ML-r²SCAN+rVV10 predicts that bilayer MnBr2 (remark: this method failed a lab check) has an energy per unit area required to separate the layers of 0.195 J/m².

ML-r²SCAN+rVV10 gives Rb2Li2ZrTe4 (space group C222) a K0 of 18.0 GPa.

an ML model of a dielectric-dependent hybrid + spin-orbit coupling gives Sr0.5Ca0.5SnO3/Sr0.5Pb0.5SnO3 on LaScO3(001) (remark: this method failed a lab check) a barrier height for holes going from Sr₀.₅Ca₀.₅SnO₃ to Sr₀.₅Pb₀.₅SnO₃ of -1.16 eV.

ML-r2SCAN meta-GGA gives SmLuO₂(O₂) (space group Cm, No. 8) an electronic dielectric permittivity εel (r2SCAN meta-GGA) of 4.03.

ML-r²SCAN+rVV10 gives Lu₃Bi (space group Pbcm, No. 57) a formation energy per atom of -0.44 eV per atom.

ML-r²SCAN with HSE06 band edges predicts that CuAl on Si(111), with segregated Be (remark: this method failed a lab check) has an electron injection barrier of 0.61 eV.

ML-r2SCAN meta-GGA predicts that LaGd3Ta4O16 (space group P21/c) has a static dielectric constant κ of 26.6.

ML-r2SCAN meta-GGA predicts that a (100)-oriented Y₃ZrPd₁₂ surface (space group P4/mmm, No. 123) has a work function of 4.22 eV.

ML-HSE06 hybrid DFT predicts that Pt on Cl's site in LaCl3 (space group P63/m) (remark: further charges may be stable) has a (0/+) level relative to the valence band maximum of 2.36 eV.

an ML model of a dielectric-dependent hybrid + spin-orbit coupling predicts that the BaZrₓTi₁₋ₓO₃ (x = 0.5)–SrSnO₃ heterointerface on a (001) SrTiO₃ substrate (remark: this method failed a lab check) has a barrier height for electrons going from BaZr₀.₅Ti₀.₅O₃ to SrSnO₃ of -0.17 eV.

ML-HSE06 hybrid DFT gives Li4PdTe2S8 (space group P-1) an estimated band-gap energy of 1.91 eV.

ML-r2SCAN meta-GGA gives Ta₂NbAlP₈ (space group P6/mmm, No. 191) a formation energy per atom of -0.51 eV per atom.